Surrogate-model predictions for possibly hypothetical materials (not simulated directly):

With ML-r2SCAN, averaged at 300 K, we obtain for SnHfO4 [P-1] an average effective mass of holes of 4 mₑ.
With ML-r2SCAN+rVV10, we obtain for Hf(0001) on WSi2(101) (molybdenum disilicide structure) (remark: this method failed a lab check) a work of separation of 4.3 J m⁻².
Calculations on Bi4SnIn5 [P-6] with ML-r2SCAN+rVV10 yield a K_0 of 43 GPa.
Calculations on AuHgNi8Ga2 [P2_1/m] with ML-r²SCAN yield a shear modulus of 53 GPa.
Calculations on Ga3ZnLiTe4S2 [P-1] with ML-r²SCAN yield a K_0 of 30 GPa.
With ML-r2SCAN+rVV10, we obtain for IrPt2RbSe6 [P-31m] a K_0 of 34 GPa.
With ML-r2SCAN+rVV10, we obtain for Ru3As2 [P6_3/mmc] a plasma energy ħω_p of 4.2 eV.
Calculations on Cu and V on each other's sites in VCuO3 [R-3] (charge: 0) with ML-r²SCAN yield an energy cost of swapping two nearby atoms of 1.8 eV.
With ML-r²SCAN, we obtain for the (20-21) facet of AgFe5CrAl5Ti4 [P-6m2] an E_vac − E_F of 4.2 eV.
With ML-r2SCAN with HSE06's shift, we obtain for amorphous gallium boron oxynitride (B/(Ga+B) = 0.45, N/(N+O) = 0.49) (remark: a learned potential made the glass; this method failed a lab check) a predicted E_g (Tauc) of 3.8 eV.
With ML-r2SCAN+rVV10, we obtain for WCu6SiSe8 [P31m] a m_e* of 0.8 mₑ.
Calculations on Fe2BaSi2O8 [P2_1/c] (at 300 K) with ML-r²SCAN yield a lattice thermal conductivity without isotope scattering of 2.5 W/m·K.
With ML-r2SCAN with HSE06 band edges, we obtain for Pt3Pb on Si(110), with segregated Cl (remark: this method failed a lab check) a φ_Bn of 0.6 eV.
With ML-HSE, we obtain for BaPr2MgO5 [I4/mcm] a clamped-ion dielectric permittivity ε(∞) of 4.0.
Calculations on vanadium vacancy migration in Rh3Sn2In2V9 [P4/mmm] (path: the easiest) with ML-r2SCAN on a learned potential's paths yield a diffusion barrier of 1.1 eV.
Calculations on amorphous Si65Mg35 oxynitride with 31% N with ML-r2SCAN+rVV10 (remark: a learned potential made the glass) yield a density ρ of 2.8 g/cm³.
With ML-r²SCAN, we obtain for a-Si0.44Ba0.22Hf0.17Ta0.17O1.86 (remark: a learned potential made the glass) a static dielectric constant ε_0 of 10.
With ML-r2SCAN with HSE06's shift, we obtain for a-Ta0.7Hf0.3O2.35 (remark: a learned potential made the glass; this method failed a lab check) a predicted E_g (Tauc) of 4.7 eV.
Calculations on the (01-15) surface of TcHf4N5 [R-3m] with ML-r²SCAN yield an E_vac − E_F of 3.1 eV.
Calculations on BiSc7S5 [Cmcm] with ML-r2SCAN+rVV10 yield a shear modulus of 50 GPa.
Calculations on a neutral O vacancy in Lu2ScBi2AsO9 [Pc] (O-rich) with ML-r²SCAN yield an E_f of 3.9 eV.
Calculations on amorphous aluminum boron oxynitride (B/(Al+B) = 0.34, N/(N+O) = 0.32) with ML-r2SCAN with HSE06's shift (remark: a learned potential made the glass; this method failed a lab check) yield a predicted E_g (Tauc) of 5.2 eV.
Calculations on Pt(111) on HfN(110) (rock salt structure) with ML-r2SCAN+rVV10 (remark: this method failed a lab check) yield a work of separation of 4.6 J m⁻².
With ML-r²SCAN, we obtain for ZrRe4Sb2Os2 [R-3m] a K_0 of 238 GPa.